* Cs4Nb4H3F21 in #143: ML-DFT (r2SCAN) effective mass of electrons 48 m_0